Every entry in this file is a machine-learned estimate of what the listed functional would return, not a calculated or measured result. Some random noise has been added.

With the estimated r2SCAN functional, the separation energy per unit area (after relaxation, impurity kept on the side that minimizes the energy) for an overlayer of W(110) on rock salt-type HfC(001) with 1.4e15 atoms/cm² of F at the buried interface (remark: not checked against measurements) works out to 0.8 J/m².
For a system consisting of Bi(0001) on anti-anatase-type Mo2N(100) with H at a dose of 1.2e15 cm^-2 trapped beneath the film (remark: this method has passed no lab check, and failed one on pairs that react), the estimated r2SCAN+rVV10 relaxed work of adhesion is 0.10 J/m2.
For an overlayer of Bi(0001) on MoN-ended MoN(11-20) (δ-MoN structure) with 4.5 atoms of F per square nanometre at the buried interface (remark: this method has passed no lab check, and failed one on pairs that react), the estimated r2SCAN+rVV10 work of separation is 0.6 J/m2.
In the case of Cr(110) deposited over 0.62 ML of O on Ta-ended tungsten carbide-type TaN(0001) (remark: not checked against measurements), the work of separation after relaxation from estimated r2SCAN is 1.79 J/m2.
For a system consisting of the NiAl(110)/Ti-ended aluminium diboride-type TiB2(0001) boundary decorated with Cl at an areal density of 13.8 nm^-2 (remark: not checked against measurements), the estimated r2SCAN relaxed work of separation (cost per unit area of detaching the film, with the impurity on the more favourable face) is 0.30 J/m2.
